# Predictions of a model fitted to DFT for possibly hypothetical materials (not first-principles results)

When RaSmCdPSe2 (Cmcm, No. 63) is calculated with ML-DFT (r2SCAN), the shear modulus μ is 27.4 GPa.
When the AuPb3/4H-SiC(000-1) interface is calculated with ML-r2SCAN with HSE06 band edges (remark: this method failed a lab check), the Schottky barrier height for electrons is 2.10 eV.
When C12H18Y2O3S (P-1, No. 2) is calculated with ML-r2SCAN+rVV10, the effective hole mass is 7.6 m_e.
We ran ML-DD-RSH-CAM on a nitrogen monovacancy (V_N) in Zr3WN6 (Ia-3, No. 206) (remark: further charges may be stable) and found that its donor level (1+/0) above Ev is 1.87 eV.
When In8Ir(PF6)7F6 (P-1, No. 2) is calculated with ML-DFT (r2SCAN), the estimated energy band gap is 1.42 eV.
We ran ML-DFT (r2SCAN) on non-crystalline Pb0.5In0.31Zn0.19O1.155 (remark: a learned potential made the glass) and found that its zero-frequency dielectric constant is 18.0.
We ran ML-DFT (r2SCAN) on Sr2Fe2OSe2I2 (I4/mmm, No. 139) (300 K) and found that its phonon thermal conductivity of the isotopically pure crystal is 1.72 W/mK.
We ran ML-r2SCAN+rVV10 on LiVBr4N6Cl2O2 (Cc, No. 9) and found that its CBM effective mass is 8.5 m_e.
We ran ML-r2SCAN+rVV10 on bilayer La2PI2 (remark: this method failed a lab check) and found that its work of separation is 0.207 J/m2.
We ran ML-DFT (r2SCAN) on crystalline CdZr on amorphous HfSiO4 with 4.5 O/nm² between them (remark: a learned potential made the glass) and found that its unrelaxed work of separation is 2.24 J/m2.
We ran ML-DFT (r2SCAN) on MgNb4Rh5 (P4/mmm) and found that its compression modulus is 201 GPa.
We ran ML-DFT (r2SCAN) on the (120) surface of Sr2Au3Sn5 (Ibam) and found that its E_vac − EF is 3.88 eV.
We ran ML-r2SCAN+rVV10 with HSE06 band edges on the MoTe2(001) (P2_1/m)/SrBi2O4(100) (C2/m) interface (remark: this method failed a lab check) and found that its Schottky barrier height for electrons is 2.64 eV.
When KHC2O4 (P2_1/c, No. 14) is calculated with ML-DFT (r2SCAN), the r2SCAN-BTE orientationally averaged lattice thermal conductivity at 300 K in the isotopically pure limit is 1.09 W/mK.
When the junction between CaSnO3 and Ba0.5Ca0.5Hf0.75Ge0.25O3, strained to K0.5Na0.5NbO3 (001) is calculated with an ML model of a dielectric-dependent hybrid with spin–orbit coupling (remark: this method failed a lab check), the VBM of CaSnO3 relative to Ba0.5Ca0.5Hf0.75Ge0.25O3 is -0.40 eV.
When the (100) face of Ge2Sb2S7 (Pc, No. 7) is calculated with ML-DFT (r2SCAN), the ionisation energy is 6.36 eV.
We ran ML-r2SCAN+rVV10 on the (100) surface of CaNb2S4 (Pbcm) (from the bulk band edges) and found that its ionisation energy is 2.67 eV.
When SnO (I4/mmm) (at 300 K) is calculated with ML-DFT (r2SCAN), the phonon thermal conductivity of the isotopically pure crystal is 9.5 W/mK.
We ran ML-r2SCAN+rVV10 on the CrOCl bilayer (remark: this method failed a lab check) and found that its work of separation is 0.238 J/m2.
When the (10-11) surface of CaHgMn (P-6m2) is calculated with ML-DFT (r2SCAN), the E_vac − EF is 3.15 eV.
When the (301) face of Ba12La2As3Se14 (I-4, No. 82) is calculated with ML-r2SCAN+rVV10, the surface energy γ is 0.58 J/m2.
When Sn as a dilute alloying solute in Ni is calculated with ML-DFT (r2SCAN), the heat of solution with respect to the pure elemental solute is 0.05 eV.
When CsAuPuS3 (P2_1, No. 4) is calculated with ML-r2SCAN+rVV10 (remark: without LO-TO splitting), the highest optical phonon frequency at Γ is 336 1/cm.
When Mn2P (Pnma, No. 62) is calculated with ML-PBEsol with spin–orbit coupling, the ρ(300 K) is 105 μΩ-cm.
When the (100) face of AgTaP2S6 (P2/c, No. 13) (from the bulk band edges) is calculated with ML-hybrid DFT (HSE06), the ionisation energy is 6.13 eV.
When amorphous Al2O3–SiO2–TiO2–BaO (29 mol% Al2O3, 36.1 mol% SiO2, 18.1 mol% TiO2, 16.8 mol% BaO) is calculated with ML-DFT (r2SCAN) (remark: a learned potential made the glass), the zero-frequency dielectric constant is 8.6.
When Y3Cu3Ga8 (Amm2) is calculated with ML-DFT (r2SCAN), the plasma energy ħω_p is 3.41 eV.
When amorphous Ta60Ti22Zr13Ge5 oxide is calculated with ML-r2SCAN+rVV10 (remark: a learned potential made the glass), the ρ is 6.55 g/cm³.
We ran ML-hybrid DFT (HSE06) on RbBeF3 (Pnma, No. 62) and found that its estimated energy band gap is 9.51 eV.
When the (21-34) surface of Ti5Au2C3 (R-3m) is calculated with ML-DFT (r2SCAN), the surface energy γ is 1.98 J/m2.
We ran ML-DFT (r2SCAN) on LaYZnAl (P4mm, No. 99) and found that its plasma energy ħω_p is 3.25 eV.
When Hf2AgGe3 (Fddd, No. 70) is calculated with ML-DFT (r2SCAN), the plasma energy ħω_p is 3.42 eV.